These calculated values have been blurred a little, so none is exact.

Entry for the W–H complex (W_In–H_i) in indium gallium zinc oxide (P2/m, no. 10, ordered mixed crystal): approximate PBE0 complex binding energy (positive if bound) for (W_In–H_i)^{••} formed from W_In^{•} + H_i^{•} = -0.21 eV.
Using approximate r2SCAN+rVV10 with HSE06 band edges, we find that the hole barrier height for a Pd(110) contact to monolayer WSSe (S side down) (remark: this method failed a lab check: a barrier's change between two contacts, against spectra) is about 1.80 eV.
What does approximate r2SCAN with HSE06 band edges give for the electron barrier height of a PdCu3/ZnO(10-10) Schottky junction (remark: this method failed its lab check)? 0.6 eV.
Question: For interfacial Fe occupying Ga or In lattice sites in the In0.25Ga0.75N/GaN(0001) heterostructure (2.85 x 10^14 cm^-2) (remark: a nearly equal site gives another shift), what is the segregation energy from bulk GaN in approximate DFT (r2SCAN)? Answer: about -0.01 eV.
Modelling the Al-for-Si substitution at plane 4, site 1 (4-fold coordinated by Si) in a-Ti0.50Si0.50-on-Si contact sample 14 with approximate r2SCAN (VASP, relaxed), one finds that the dopant segregation energy referenced to the bulk is about -0.71 eV.
Estimated (4+/2+) charge transition level above the VBM for the C–Ca complex (C_O–Ca_Zr) in m-zirconium(IV) oxide (remark: the host may rearrange around C_O–Ca_Zr(+2)) (approximate DFT (r2SCAN)): 1.9 eV.
The entry for Ga for Ge in plane 3 (site 5, with 2 Ge and 2 Si as neighbours) at a contact of amorphous Ti0.50(Si,Ge)0.50 on Si0.5Ge0.5, wide sample 7 records the approximate r2SCAN (VASP, relaxed, k points: 3) dopant segregation energy referenced to the bulk as about -0.42 eV.
Question: For the Ti–vacancy complex (Ti_Mg–V_O) in periclase (magnesium monoxide), what is the complex binding energy (positive if bound) for (Ti_Mg–V_O)^{•••} formed from Ti_Mg^{••} + V_O^{•} in approximate DFT (r2SCAN)? Answer: -1.1 eV.
For reference, the approximate DFT (r2SCAN) upper bound on the 3D migration barrier for In hopping between interstitial positions in θ-aluminum(III) oxide (C2/m, no. 12, charge state +1) is about 2.7 eV.
According to approximate DFT (r2SCAN), the ΔE_m for 3D migration for S migration by the vacancy mechanism in ZrN (Fm-3m, rock-salt, on N's site, paired with a vacancy of N) equals about 3.59 eV.
Within approximate r2SCAN (VASP, relaxed, spin orbit: False), the dopant segregation energy referenced to the bulk for interstitial Sb in the amorphous film of an a-Ti0.50Si0.50/Si contact (site 1, 3 Ti and 5 Si neighbors, sample 11) comes to -0.59 eV.
We report the approximate PBE0 complex binding energy (positive if bound) for (Al_Si–C_N)′′ formed from Al_Si′ + C_N′ for Al on Si's site next to C on N's site in Si2N2O (Cmc21) as -1.43 eV.
